# Output of a DFT surrogate for possibly hypothetical materials

We ran ML-r²SCAN on trigonal RuMnLaSi<sub>2</sub> in P-3 and found that its interband ε2 (0.5 eV) is 35.2.
When cubic ZnIrMnTa in F-43m is calculated with ML-r²SCAN, the interband ε2 (0.5 eV) is 44.1.
When tetragonal Ti<sub>2</sub>FeP<sub>2</sub> in I4/mmm is calculated with ML-r²SCAN, the interband ε2 (0.5 eV) is 54.
We ran ML-r²SCAN on Sc4Mn3Cu2Ir16 in C2/m and found that its interband ε2 (0.5 eV) is 117.
We ran ML-r²SCAN on hexagonal Al<sub>2</sub>PdZr<sub>6</sub> in P-62m and found that its interband ε2 (0.5 eV) is 54.
When monoclinic PtPdCe in C2 is calculated with ML-r²SCAN, the interband ε2 (0.5 eV) is 57.
We ran ML-r²SCAN on monoclinic Nb<sub>5</sub>Ni<sub>6</sub>B<sub>10</sub>W<sub>4</sub> in P2<sub>1</sub>/m and found that its interband ε2 (0.5 eV) is 79.
We ran ML-r²SCAN on Ta2Mn9In in P4/mmm and found that its interband ε2 (0.5 eV) is 53.
When orthorhombic Ga<sub>4</sub>Pd<sub>2</sub>ScSr in Amm2 is calculated with ML-r²SCAN, the interband ε2 (0.5 eV) is 61.
We ran ML-r²SCAN on orthorhombic ordered TaMo<sub>0.5</sub>W<sub>0.5</sub> in Pmma and found that its interband ε2 (0.5 eV) is 56.
We ran ML-r²SCAN on hexagonal Pt<sub>2</sub>IrMg<sub>3</sub>Y<sub>3</sub> in P-62m and found that its interband ε2 (0.5 eV) is 78.
When monoclinic BiTePdPt<sub>4</sub> in C2/m is calculated with ML-r²SCAN, the interband ε2 (0.5 eV) is 83.
When monoclinic Al<sub>3</sub>Ag<sub>8</sub>Sr<sub>3</sub> in C2/m is calculated with ML-r²SCAN, the interband ε2 (0.5 eV) is 95.
When rhombohedral TlAgSe<sub>2</sub> in R-3m is calculated with ML-r²SCAN, the interband ε2 (0.5 eV) is 14.6.
We ran ML-r²SCAN on cubic GaMgSAl in F-43m and found that its interband ε2 (0.5 eV) is 9.7.
When Nb3VSe8 in R3m is calculated with ML-r2SCAN+rVV10, the interband ε2 (0.5 eV) is 9.3.
When cubic FeEu<sub>3</sub>O in Pm-3m is calculated with ML-r2SCAN+rVV10, the interband ε2 (0.5 eV) is 34.6.
We ran ML-r²SCAN on monoclinic Al<sub>3</sub>Ni<sub>2</sub>Y in C2/m and found that its interband ε2 (0.5 eV) is 90.
When hexagonal CuIrGe<sub>2</sub> in P-6m2 is calculated with ML-r²SCAN, the interband ε2 (0.5 eV) is 34.2.
We ran ML-r²SCAN on ZrRhZn in P63/mmc and found that its interband ε2 (0.5 eV) is 66.
When tetragonal Ag<sub>4</sub>Cu<sub>4</sub>Pd<sub>5</sub> in I4/m is calculated with ML-r²SCAN, the interband ε2 (0.5 eV) is 50.
We ran ML-r2SCAN+rVV10 on La6SbAs3Se2 in C2/m and found that its interband ε2 (0.5 eV) is 2.74.
When orthorhombic Co<sub>4</sub>NbTi<sub>3</sub> in Pmma is calculated with ML-r²SCAN, the interband ε2 (0.5 eV) is 60.
We ran ML-r²SCAN on Cu3Au-type Ir<sub>3</sub>Nb and found that its interband ε2 (0.5 eV) is 13.3.